In0.375Ga0.625As0.3125P0.6875/Si0.90625Sn0.09375 on a (001) In0.0625Al0.9375As substrate | ML-HSE06 + SOC (remark: this method failed a lab check) | valence-band edge of In0.375Ga0.625As0.3125P0.6875 above that of Si0.90625Sn0.09375 -0.29 eV
GaSb/In0.9375Al0.0625P on a (001) GaSb substrate | ML-HSE06 + SOC (remark: this method failed a lab check) | valence-band edge of GaSb above that of In0.9375Al0.0625P 0.81 eV